# Estimates from a network trained on simulations for materials that may not exist (not simulated directly)

Ba2CaWO6 (C2/m) by ML-DFT (r2SCAN) -> electron effective mass m* 0.89 m_e
BiGa2ScTe6 (C2/c) by ML-r²SCAN+rVV10 -> electron effective mass m* 0.48 m_e
RbVMoPS7 (P1) by ML-r²SCAN+rVV10 -> electron effective mass m* 10.1 m_e
P₁₄H₁₀Pt₂N₂O₉ (C2/c) by ML-r²SCAN+rVV10 -> electron effective mass m* 2.06 m_e
LuIn₂₃Al₈P₃₂ (P4̄2m) by ML-r²SCAN+rVV10 -> electron effective mass m* 0.168 m_e
Ca2PbF8 (Cm) by ML-DFT (r2SCAN) -> electron effective mass m* 1.07 m_e
Li₂Sn₂S₅ (C2/c) by ML-r²SCAN+rVV10 -> electron effective mass m* 0.61 m_e
Ba₇Mn₇O₂₀ (P3̄) by ML-r²SCAN+U -> electron effective mass m* 12.7 m_e
Be₂Si₂PdC₄ (Cmmm) by ML-HSE06 with spin-orbit coupling where it matters, over all directions -> electron effective mass m* 0.37 m_e
Al₃InGe₃Te (P6̄2m) by ML-r²SCAN+rVV10 -> electron effective mass m* 0.30 m_e
Cs₂NpO₂Se₂ (C2/m) by ML-r²SCAN+rVV10 -> electron effective mass m* 4.0 m_e
ordered Ba₀.₇₅Sr₀.₂₅I₂ (I4/mmm) by ML-r²SCAN+rVV10 -> electron effective mass m* 0.66 m_e